Estimates from a network trained on simulations for real and hypothetical materials:

We ran ML-r2SCAN+rVV10 on MgMn2S4 (Cmc21) and found that its cohesive energy is 4.08 eV per atom.
When B12H12N2O2S2 (P21/c) is calculated with ML-r2SCAN+rVV10, the volume is 9.89 A^3/atom.
We ran ML-r2SCAN+rVV10 on monoclinic CeNaSiS4 (No. 11) and found that its C11 is 57 GPa.
We ran ML-HSE06 on triclinic Ga2MnSeS3 (No. 1) and found that its optical refractive index is 2.32.
When monoclinic lanthanum palladium telluride La4PdTe3 (No. 13) is calculated with ML-r2SCAN+rVV10, the density is 6.62 g/cm3.
When trigonal potassium silver selenide KAg3Se2 (No. 164) (temperature: 300 K) is calculated with ML-r2SCAN+rVV10, the median τph (heat carriers) is 3.37 ps.
When monoclinic Ca4PdIn intermetallic (No. 15) is calculated with ML-r2SCAN, the imaginary part of the interband dielectric function at 1.25 eV is 24.3.
We ran ML-r2SCAN on triclinic CrZrO8S (No. 1) and found that its K/G is 1.89.
We ran ML-r2SCAN+U on triclinic copper nickel oxide Cu3Ni2O8 (No. 2) and found that its C66 is 55.3 GPa.
We ran ML-r2SCAN on tetragonal Sr3GaAl12 intermetallic (No. 123) and found that its optical absorption per unit volume of a small spherical particle in water between 700 and 1350 nm is 3.27 μm²/μm³.
When hexagonal titanium iridium phosphide TiIrP (No. 194) is calculated with ML-r2SCAN, the solar absorptivity of the opaque material is 43.4 %.
When cubic hafnium vanadium platinum nitride Hf7V3PtN9 (No. 206) is calculated with ML-r2SCAN, the Poisson's ratio is 0.257.